README: all listed values are machine-learned estimates of what the stated method would give and should not be cited as calculations or measurements. Some random noise has been added.

The ML-estimated HSE06 prediction for the pair binding energy of the Ga_Ge substitutional defect immediately neighbouring a substitutional Si atom in germanium (remark: all defects neutral) is 0.3 eV.
The impurity-modified work of separation for a layer of Rh(111) on a substrate of TiSi(110) (FeB structure) with F at an areal density of 4.5 nm^-2 sandwiched between them (remark: this method has passed no lab check, and failed one on pairs that react), according to ML-estimated r2SCAN+rVV10, is about 3.3 J/m².
Next is an interstitial Cu atom directly beside Be occupying one Ge site in SiGe, ordered as zinc blende (the real alloy is random), where ML-estimated HSE06 puts the neutral-pair binding energy at about 1.6 eV.
The predicted binding energy (cost of moving the two defects far apart, all species neutral) for C on the Si sublattice and Br on the Si sublattice on neighbouring sites in SiGe (F-43m), using ML-estimated HSE06, is 0.39 eV.
The ML-estimated r2SCAN result for the interfacial work of separation of the CuAu(101)-on-cuprite-type Cu2O(111) interface carrying 0.44 ML of P (remark: not checked against measurements) is 1.0 J/m².
Next is B at an interstitial site trapped by the Mg2V complex in Si (Fd-3m) (remark: all defects neutral), where ML-estimated HSE06 puts the stepwise interstitial binding energy at about 3.3 eV.
ML-estimated HSE06 predicts the defect-defect binding energy for W on the Sn sublattice adjacent to interstitial C in SnO2 (P42/mnm) (remark: all defects neutral) to be 0.4 eV.
